At the ML-DFT-r2SCAN level, GaZn3 in Fm-3m shows a total DOS at the Fermi energy of 0.294 per eV per atom. According to ML-DFT-r2SCAN, YLuAsPO8 in P-1 has a phonon contribution to the Helmholtz free energy (T = 600 K) of -24 meV atom⁻¹. According to ML-r2SCAN shifted to the HSE06 gap, Ba2C2CrO8Tl in P222 has an optical anisotropy Δn in the long-wavelength limit of 0.053. According to ML-r2SCAN+U, MnO6PdY2 in P21/c has a separation of the two highest valence bands in the VBM spin channel of 0.011 eV. At the ML-DFT-r2SCAN level, Au4Pd4Si in I4/mmm shows a reflectance at 450 nm of 53.1 %. According to ML-DFT-r2SCAN, NdMg3Zr2Al3Si2 in R3 has a dielectric loss factor ε″ at 633 nm wavelength of 21.8. At the ML-DFT-r2SCAN level, Ba3NaO6Sb in R-3c shows a mean polar LO phonon energy of 52.8 meV. According to ML-DFT-r2SCAN, Au2RhZn8 in C2/m has a root-mean-square Fermi velocity of 9.2 ×10⁵ m/s.